At the ML-r2SCAN+rVV10 with HSE06 band edges level, the IrTe2/1L-MoSSe (Se side down) contact (remark: this method failed a lab check) shows an electron barrier of 1.16 eV.

At the ML-r2SCAN+rVV10 with HSE06 band edges level, monolayer WSe2 on Ti(10-11) (remark: this method failed a lab check) shows an electron barrier of 0.78 eV.

According to ML-r2SCAN+rVV10 with HSE06 band edges, the Ni(100)/1L-ZrS2 contact (remark: this method failed a lab check) has an electron barrier of 0.54 eV.

According to ML-r2SCAN+rVV10 with HSE06 band edges, the Ir(111)/1L-WSSe (Se side down) contact (remark: this method failed a lab check) has an electron barrier of 1.15 eV.

At the ML-r2SCAN+rVV10 with HSE06 band edges level, the As(01-12)/1L-α-In2Se3 (tetrahedral In down) contact (remark: this method failed a lab check) shows an electron barrier of 0.53 eV.

According to ML-r2SCAN+rVV10 with HSE06 band edges, monolayer MoS2 on PdTe2 (remark: this method failed a lab check) has an electron barrier of 0.65 eV.

At the ML-r2SCAN+rVV10 with HSE06 band edges level, monolayer PdSe2 on Sc(10-10) (remark: this method failed a lab check) shows an electron barrier of 1.19 eV.

According to ML-r2SCAN+rVV10 with HSE06 band edges, the Ru(10-10)/1L-PtTe2 contact (remark: this method failed a lab check) has an electron barrier of 1.10 eV.

According to ML-r2SCAN+rVV10 with HSE06 band edges, the Cu(100)/1L-TiS3 contact (remark: this method failed a lab check) has an electron barrier of 0.20 eV.

At the ML-r2SCAN+rVV10 with HSE06 band edges level, the Ni(111)/1L-α-In2Se3 (octahedral In down) contact (remark: this method failed a lab check) shows an electron barrier of -0.32 eV.

At the ML-r2SCAN+rVV10 with HSE06 band edges level, monolayer MoSe2 on TiSe2 (remark: this method failed a lab check) shows an electron barrier of 1.54 eV.

At the ML-r2SCAN+rVV10 with HSE06 band edges level, the W(110)/1L-BiOI contact (remark: this method failed a lab check) shows an electron barrier of -0.61 eV.